Estimated by a model fitted to DFT

ML-r2SCAN run on zinc-blende ZnS (space group F-43m, No. 216), diffusion of interstitial Re, singly positive finished: migration barrier = 1.21 eV
ML-predicted r2SCAN run on corundum Al2O3 (space group R-3c, No. 167), diffusion of interstitial Cl, triply positive finished: migration barrier = 2.63 eV
ML-r2SCAN run on ZnSe, diffusion of interstitial Pd, net charge 0 finished: migration barrier = 0.47 eV
ML-HSE06 run on GaP (space group F-43m), Br migration by the interstitial mechanism, zinc-blende, charge -1 finished: migration barrier = 0.94 eV
ML-predicted HSE06 run on Si (space group Fd-3m), Pt migration by the vacancy mechanism, diamond-cubic, on Si's site, paired with a vacancy of Si, charge +2 finished: migration barrier = 1.74 eV
ML-estimated HSE06 run on 3C-SiC (space group F-43m, No. 216), diffusion of interstitial Cr, net charge 0 finished: migration barrier = 3.3 eV
ML-estimated r2SCAN run on SnO (space group P4/nmm), vanadium migration by the interstitial mechanism, tetragonal, charge 0 finished: migration barrier = 0.9 eV
ML-r2SCAN run on Y2O3 (space group Ia-3), Ti migration by the interstitial mechanism, bixbyite, charge +3 finished: migration barrier = 1.87 eV